A machine-learned model estimated all of the following values to approximate the stated functional; they are not calculations or measurements. Some random noise has been added.

What does ML-estimated r2SCAN give for the bulk-to-interface segregation energy of Pd at an interstitial site at the interface that Ge (110) forms with Re (hcp) (remark: an idealized interface)? -2.02 eV.
The ML-estimated HSE06 binding energy Eb (isolated defects minus complex) for neutral defects for F_Ge-N_Ge in Ge is about 2.3 eV.
Evaluating the binding energy (positive if they attract) (between neutral defects) for Cu on Sc's site next to interstitial Ru in cubic Sc2O3 (Ia-3) with ML-estimated HSE06 gives 5.32 eV.
[ML-estimated r2SCAN] The solute segregation energy (energy with the dopant at its preferred interface site less that with it in the semiconductor) for an interface between YSb and Si (111) containing Sb substituting for Si (remark: an idealized interface) is -2.57 eV.
ML-estimated HSE06 | a vacancy of As next to interstitial Mo in CuAu-I ordered InGaAs2 (P-4m2, an ordered alloy) | binding energy E_b (isolated defects minus complex) for neutral defects | about 1.7 eV
For a zirconium–boron defect pair (Zr(Ge)–B(i)) in tetragonal germanium dioxide, ML-estimated HSE06 gives the binding energy (positive if they attract) (between neutral defects) as 0.8 eV.
The ML-estimated r2SCAN functional places the segregation energy (minimum dopant energy over interface sites minus its energy within the semiconductor) for the As_Si substitutional defect in the interfacial region of LaGe (relaxed from COD 7222537)/Si (111) (remark: an idealized interface) at about -1.5 eV.
The ML-estimated HSE06 number for the binding energy of the complex for neutral defects (positive = bound) of the H_i-Nb_i complex in silicon is 1.2 eV.
With the ML-estimated HSE06 functional, the binding energy E_b (positive = bound) for neutral defects for interstitial Sc next to interstitial Ta in wurtzite GaN (P63mc) works out to 0.7 eV.
We report the ML-estimated HSE06 binding energy (positive if they attract) (between neutral defects) for a complex of platinum at an interstitial site and vanadium at an interstitial site in diamond cubic silicon as 0.9 eV.
This section concerns Bi_Ge-Coᵢ in Ge, whose Eb (positive = bound) for neutral defects in ML-estimated HSE06 is about 0.0 eV.
System: an interstitial Fe atom at the buried interface of a-Ta0.7La0.3O2.2-covered Si (001) (remark: an idealized interface; a learned potential made the glass); functional: ML-estimated r2SCAN; segregation energy per atom (most stable interface position minus a position inside the semiconductor): 0.1 eV.
